{"compound": "InSe(0001) (P63/mmc) on tetragonal CuGaSe2(110)", "method": "ML-r2SCAN+rVV10 with HSE06 band edges", "band offset VBM(InSe) − VBM(CuGaSe2) [eV]": -0.08}
{"compound": "I4/mcm RbN3(100) on F-43m GaAs(100)", "method": "ML-r2SCAN+rVV10 with HSE06 band edges", "band offset VBM(RbN3) − VBM(GaAs) [eV]": -2.69}